Rough figures, taken from calculations and perturbed at random

* HfO2 (space group P21/c), -5 state of In on Hf moving with a neighbouring V_Hf, monoclinic: approximate r2SCAN (remark: The guest and the vacancy have formal charges of one sign, so they may repel, and be kept together only by the definition) migration barrier (along [0 0 1]) 2.4 eV
* tetragonal SrTiO3 (space group I4/mcm), complex of the Al-on-Ti substitution and the Sc-on-Ti substitution at nearest-neighbour separation: approximate HSE06 (remark: sensitive to the host's soft mode; the perfect host can distort, which the reference lacks; the host may rearrange around Al_Ti–Sc_Ti(0)) binding energy of the 0 complex 0.89 eV
* zinc-blende GaAs, B_Ga-Li_i pair: approximate HSE06 binding energy (positive if they attract) (Fermi level at mid-gap) -0.2 eV
* 4H-SiC, substitutional B on the C site and S substituting for C side by side: approximate HSE06 binding energy (positive if they attract) (B_C(-1) + S_C(0) → B_C–S_C(-1)) 0.81 eV
* monoclinic Ga2O3, Fe_Ga substitution paired with a H_i interstitial: approximate HSE06 thermodynamic charge transition level (+2/+1) from the valence band 0.01 eV
* ZrSiO4 (space group I41/amd), C_i carrying total charge +4, zircon-type: approximate r2SCAN migration barrier (along [0 0 1]) 1.94 eV
* monoclinic ZrO2, nearest-neighbor pair of a F interstitial and Ge replacing a Zr atom: approximate HSE06 (remark: Ge_Zr–F_i can rearrange into a lower defect) charge transition level (0/-1) below the conduction band minimum 3.99 eV
* wurtzite ZnO (space group P63mc), complex of Cu in place of one Zn atom and Sn substituting for Zn: approximate HSE06 binding energy with pair and constituents neutral 0.76 eV
* diamond cubic Si (space group Fd-3m), Li_i-O_i pair: approximate HSE06 complex binding energy, Li_i(+1) + O_i(0) → Li_i–O_i(+1) 0.55 eV
* wurtzite GaN, Li on the Ga site paired with S replacing a N atom: approximate HSE06 transition level above valence band (0/-1) 0.25 eV
* germanium, Si_Ge substitutional defect in the first coordination shell of a single O interstitial: approximate HSE06 binding energy (positive if they attract) (between neutral defects) 1.11 eV
* Hf0.5Zr0.5O2 in hafnia's polar orthorhombic form, with Hf and Zr in alternate (001) planes, substitutional La on the Zr site as a nearest neighbour of the C_O substitutional defect: approximate HSE06 transition level above valence band (0/-1) 3.37 eV
* CdTe (space group F-43m), Ti atom at an interstitial site [+2], zinc-blende, unpaired electrons: 2: approximate r2SCAN activation energy for migration (in all three dimensions) 0.91 eV
* rock-salt MgO, hydrogen interstitial beside a vacancy on the magnesium site: approximate HSE06 (0/-1) level measured from the valence band maximum 0.63 eV
* alpha-Al2O3, Hf on Al's site next to interstitial O: approximate HSE06 (remark: the host may rearrange around Hf_Al–O_i(-2)) energy of the -1/-2 transition below the conduction band bottom -0.24 eV
* tetragonal rutile SnO2, 1NN complex of Ga substituting for Sn with the O monovacancy: approximate HSE06 energy gain upon Ga_Sn(0) + v_O(+2) → Ga_Sn–v_O(+2) 1 eV
* AlN, interstitial Ta atom, q = +2, wurtzite, unpaired electrons: 1: approximate r2SCAN migration barrier (within the (0 0 1) plane) 0.98 eV
* α-quartz SiO2, nearest-neighbor pair of Zr at a Si site and Zr substituting for Si: approximate HSE06 +1/0 transition level relative to the CBM (downward) 6.65 eV
* β-Si3N4, Ti on Si's site next to interstitial H: approximate HSE06 binding energy of the neutral pair 1.37 eV
* zinc-blende GaP, O on the P site next to Si replacing a Ga atom: approximate HSE06 binding energy associated with O_P(-1) + Si_Ga(+1) → O_P–Si_Ga(0) 0.86 eV
* CaF2 (space group Fm-3m), V_Ca-F_i complex: approximate HSE06 (remark: the host may rearrange around v_Ca–F_i(+2); the host may rearrange around v_Ca–F_i(+1)) +2/+1 thermodynamic level (from VBM) 0.81 eV
* sphalerite (ZnS), H interstitial directly beside an interstitial H atom: approximate HSE06 binding energy for H_i(+1) + H_i(+1) → H_i–H_i(+2) 0.11 eV
* crystalline InGaZnO4, with Ga and Zn ordered in rows, tungsten substituting for indium next to a zinc vacancy: approximate HSE06 (remark: W_In(+3) may not be converged) binding energy when E_F lies at mid-gap 2.26 eV
* rhombohedral LaAlO3, complex of a F_O substitution and the La vacancy: approximate HSE06 pair binding energy for a Fermi level at mid-gap 0.81 eV
* cubic Sc2O3, Zr_Sc substitution beside substitutional F on the O sublattice: approximate HSE06 association energy for F_O(+1) + Zr_Sc(0) → F_O–Zr_Sc(+1) 0.37 eV
* WSe2 (space group P63/mmc), He migration by the interstitial mechanism, bulk 2H, charge 0: approximate HSE06 migration barrier (within the (0 0 1) plane) 1.34 eV
* hexagonal La2O3 (space group P-3m1), Y at a La site beside N substituting for O: approximate HSE06 (remark: the host may rearrange around N_O–Y_La(+2); the host may rearrange around N_O(+2)) binding energy of the complex formed via N_O(+2) + Y_La(0) → N_O–Y_La(+2) 0.15 eV
* anatase TiO2, Zr substituting Ti and migrating via a Ti vacancy in charge state -4: approximate r2SCAN (remark: The r2SCAN search in 96 sites also met a path whose top is at only about 2.0 eV) kinetic barrier to long-range diffusion (in all three dimensions) 2.27 eV
* HfSiO4, +2 state of the interstitial Cu atom, zircon-type, unpaired electrons: 1: approximate HSE06 migration barrier (along [0 0 1]) 0.43 eV
* cubic Y2O3 (space group Ia-3), Ca in place of one Y atom paired with interstitial H: approximate HSE06 binding energy for Ca_Y(-1) + H_i(+1) → Ca_Y–H_i(0) 0.97 eV
* cubic diamond (C), N occupying one C site in the first coordination shell of the Si_C substitutional defect: approximate HSE06 location of ε(0/-1) above the valence band edge 4.71 eV
* BeO, +1 state of Ga atom at an interstitial site, wurtzite: approximate r2SCAN migration enthalpy (within the (0 0 1) plane) 1.53 eV